Estimates for ideal, clean interfaces

| Compound | Theory | Remark | Work of separation [J/m²] |
|---|---|---|---|
| R-3m Bi(01-15) on P21/m ZrTe3(001) | ML-r2SCAN+rVV10 | - | 0.34 |
| film of Fe (110) on B-ended HfB₂ (0001) (aluminium diboride type) | ML-r2SCAN+rVV10 | this method has passed no lab check, and failed one on pairs that react | 5.1 |
| I41md TaAs(101) on Pbcn Mo2C(010) | ML-r2SCAN+rVV10 | - | 3.81 |
| film of TiAl (101) on PdSi (011) (MnP type) | ML-r2SCAN+rVV10 | this method has passed no lab check, and failed one on pairs that react | 2.96 |
| cubic Rb₂O (110) with a cubic NiAl (110) overlayer | ML-r2SCAN+rVV10 | this method failed a lab check: work of separation | 1.45 |
| P63/mmc Pt2Si3(0001) on P-3m1 Ho2O2Se(0001) | ML-r2SCAN+rVV10 | this method failed a lab check: work of separation | 2.46 |
| P63/mmc ZrNi3(10-10) on Fm-3m Co(110) | ML-r2SCAN+rVV10 | - | 4.19 |
| tetragonal AgAlSe₂ (101) with a tetragonal TlInSe₂ (100) overlayer | ML-r2SCAN+rVV10 | - | 0.38 |
| cubic CaO (100) with a rhombohedral NaLuS₂ (0001) overlayer | ML-r2SCAN+rVV10 | - | 0.63 |
| hexagonal Mg (101̄0) with a cubic YB₁₂ (111) overlayer | ML-r2SCAN+rVV10 | - | 3.88 |
| cubic DyH₂ (111) with a cubic Au (100) overlayer | ML-r2SCAN+rVV10 | - | 2.42 |
| Pm-3m SrHg(111) on P-3m1 MgO2H2(0001) | ML-r2SCAN+rVV10 | this method failed a lab check: work of separation | 0.77 |
| cubic MgS (100) with a TaN (101̄0) (P6̄m2) overlayer | ML-r2SCAN+rVV10 | this method failed a lab check: work of separation | 0.41 |
| cubic HfC (100) with a monoclinic Ni₅Ge₃ (100) overlayer | ML-r2SCAN+rVV10 | - | 3.18 |
| film of Ag (111) on TiSi₂ (010) (C49 structure) | ML-r2SCAN+rVV10 | this method has passed no lab check, and failed one on pairs that react | 2.35 |
| hexagonal TaB₂ (101̄1) with a cubic LaPd₃ (100) overlayer | ML-r2SCAN+rVV10 | - | 3.25 |
| cubic Cu₂O (111) with an orthorhombic Ni₂Si (001) overlayer | ML-r2SCAN+rVV10 | this method failed a lab check: work of separation | 2.31 |
| P4/nmm ThOSe(001) on I4/mmm SrO2(001) | ML-r2SCAN+rVV10 | - | 0.36 |
| Bi(0001) on Li3PO4(010) (lithiophosphate structure) | ML-r2SCAN+rVV10 | this method failed a lab check: a work of adhesion's change between two substrates | 0.26 |
| cubic Bi₁₂SiO₂₀ (110) with a rhombohedral LiPb (112̄0) overlayer | ML-r2SCAN+rVV10 | this method failed a lab check: work of separation | 1.04 |
| P63/mmc Ti3SiC2(0001) on I4/mcm Zr2Ni(110) | ML-r2SCAN+rVV10 | - | 4.64 |
| orthorhombic V₆Si₅ (110) with an orthorhombic NiSb₂ (101) overlayer | ML-r2SCAN+rVV10 | - | 2.09 |
| Pd(111) on SiC(110) (zinc blende structure) | ML-r2SCAN+rVV10 | this method failed its lab check | 3.8 |
| rhombohedral Al₄C₃ (0001) with an orthorhombic Pd₃S (001) overlayer | ML-r2SCAN+rVV10 | this method failed a lab check: work of separation | 1.79 |
| film of TiN (001) on Nb₂C (0001) (anti-CdI2 type) | ML-r2SCAN+rVV10 | this method has passed no lab check, and failed one on pairs that react | 3.04 |
| P41212 Ti5Si4(001) on P-31m Li2ZrF6(10-10) | ML-r2SCAN+rVV10 | this method failed a lab check: work of separation | 0.91 |
| cubic ZrO₂ (111) with an orthorhombic V₂MoO₈ (010) overlayer | ML-r2SCAN+rVV10 | - | 1.2 |
| Fd-3m YIr2(111) on Fd-3m Ge(111) | ML-r2SCAN+rVV10 | this method failed a lab check: work of separation | 2.93 |
| Fm-3m NaCl(110) on Fm-3m ThO2(110) | ML-r2SCAN+rVV10 | - | 0.89 |
| Pa-3 PdAs2(100) on Cmcm Hf3AlN(021) | ML-r2SCAN+rVV10 | - | 3.24 |
| film of Nb (110) on TiSi (210) (FeB type) | ML-r2SCAN+rVV10 | this method has passed no lab check, and failed one on pairs that react | 3.68 |
| hexagonal Co (0001) with a tetragonal TiAl₃ (112) overlayer | ML-r2SCAN+rVV10 | - | 4.01 |